Surrogate-model predictions

Compound & Theory & Remark & Work of separation [J/m²] \\
\hline
orthorhombic Ca3VN3(010)/hexagonal barium aluminate (10-10) junction & ML-r2SCAN+rVV10 & - & 2.68 \\
cubic magnesium silicide (110)/cubic beryllium selenide (110) junction & ML-r2SCAN+rVV10 & - & 0.45 \\
cubic hafnium carbide (100)/cubic ErMg(100) junction & ML-r2SCAN+rVV10 & - & 2.32 \\
tetragonal tin(101)/cubic indium monotelluride (100) junction & ML-r2SCAN+rVV10 & - & 0.76 \\
tetragonal barium tungstate (101)/orthorhombic beryllium silicon nitride (100) junction & ML-r2SCAN+rVV10 & - & 1.18 \\
F-43m BN(110) on P21/c As2Se3(010) & ML-r2SCAN+rVV10 & - & 0.34 \\
cubic SmRh(100)/monoclinic indium niobate (11-1) junction & ML-r2SCAN+rVV10 & this method failed a lab check: work of separation & 2.84 \\
I4/mmm Pt2Si(100) on R-3m MoB2(10-14) & ML-r2SCAN+rVV10 & - & 3.34 \\